Estimates for ideal, clean interfaces

β′-TaRu(111)/hexagonal LaZn₅(10-10) stack by estimated r2SCAN+rVV10 -> work of separation 3.91 J/m²
hexagonal Hf₂S(10-10)/rhombohedral RbLuS₂(0001) stack by estimated r2SCAN+rVV10 (remark: this method failed a lab check: work of separation) -> work of separation 0.24 J/m²